Surrogate-model predictions

compound & case & method & pair binding energy for n-type limit, E$_{F}$ = E$_{c}$ (> 0 is attractive) [eV] \\
\hline
w-aluminium nitride & sulfur substituting for nitrogen adjacent to silver substituting for aluminum & ML-HSE06 hybrid DFT & 1.38 \\